Values estimated by a neural network for real and hypothetical materials

crystal, functional, remark, result
amorphous Ge23Si5Se46Te26, ML-r2SCAN+D3, a learned potential made the glass, estimated gap without tail states 1.4 eV
amorphous Sb95Ti5 oxynitride with 40% N, ML-r2SCAN, a learned potential made the glass, estimated gap with tail states 1.9 eV
Al0.47Si0.29Sc0.24O1.65 glass, ML-r2SCAN, a learned potential made the glass, estimated gap with tail states 4.3 eV
amorphous Sb70Y25Ti5 oxynitride with 28% N, ML-r2SCAN, a learned potential made the glass, estimated gap with tail states 2.2 eV
S0.9Ge0.05Te0.05 glass, ML-HSE06, a learned potential made the glass, estimated gap without tail states 2.9 eV
silicon aluminum oxynitride glass (Si0.52Al0.48O1.194N0.377), ML-r2SCAN, a learned potential made the glass, estimated gap with tail states 3.6 eV
Se0.5Te0.29Ga0.15Sb0.06 glass, ML-r2SCAN+D3, a learned potential made the glass, estimated gap without tail states 1.1 eV
amorphous As17Ge13Ga12Te39Se19, ML-HSE06, a learned potential made the glass, estimated gap without tail states 1.6 eV
silicon magnesium oxynitride glass (Si0.89Mg0.11O1.519N0.247), ML-HSE06, a learned potential made the glass, estimated gap with tail states 5.0 eV
Se0.59Sb0.32Te0.09 glass, ML-HSE06, a learned potential made the glass, estimated gap without tail states 1.4 eV
amorphous Se31Si8S61, ML-r2SCAN+D3, a learned potential made the glass, estimated gap without tail states 2.2 eV
Te0.82Ga0.18 glass, ML-HSE06, a learned potential made the glass, estimated gap without tail states 1.2 eV
amorphous Si56Mg44 oxide, ML-r2SCAN, a learned potential made the glass, estimated gap with tail states 4.3 eV
Al0.53Si0.25Sc0.22O1.63 glass, ML-r2SCAN, a learned potential made the glass, estimated gap with tail states 4.3 eV
Se0.75Sb0.21Ga0.04 glass, ML-r2SCAN+D3, a learned potential made the glass, estimated gap without tail states 1.0 eV
silicon scandium magnesium oxynitride glass (Si0.44Sc0.39Mg0.17O1.314N0.214), ML-HSE06, a learned potential made the glass, estimated gap with tail states 4.6 eV